Rough figures, taken from calculations and perturbed at random.

Density functional theory with approximate r²SCAN+rVV10 with HSE06 band edges puts the valence band discontinuity ΔEv (positive if higher in LaOI) for a LaOBr/LaOI van der Waals heterostructure (remark: this method failed a lab check: barrier for holes) at about 1.43 eV.
In approximate r²SCAN+rVV10 with HSE06 band edges, the valence band discontinuity ΔEv (positive if higher in MoSe₂) associated with a ScOBr/MoSe₂ van der Waals heterostructure (remark: this method failed a lab check: barrier for holes) is 2.45 eV.
The valence band discontinuity ΔEv (positive if higher in InSe) that approximate r²SCAN+rVV10 with HSE06 band edges assigns to a MoSe₂/InSe van der Waals heterostructure (remark: this method failed a lab check: barrier for holes) is -0.74 eV.
With exchange and correlation described by approximate r²SCAN+rVV10 with HSE06 band edges, the valence band discontinuity ΔEv (positive if higher in PbI₂) for BiI3 on PbI2 (remark: this method failed a lab check: barrier for holes) is -0.03 eV.
